Estimates for ideal, clean interfaces

1. Cmcm ZrSi2(001) on Pnma InSbS3(001): ML-predicted r²SCAN+rVV10 (remark: this method failed a lab check: work of separation) work of separation 0.9 J/m^2
2. Cmmm BiTi8O7(010) on Pnma ZrPtGe(100): ML-predicted r²SCAN+rVV10 work of separation 2.54 J/m^2
3. P4_2/mnm TiO2(100)/P3_221 SiO2(10-11) stack: ML-predicted r²SCAN+rVV10 work of separation 2.39 J/m^2
4. Fm-3m Au(100)/Pm-3m NbO(110) stack: ML-predicted r²SCAN+rVV10 work of separation 2.28 J/m^2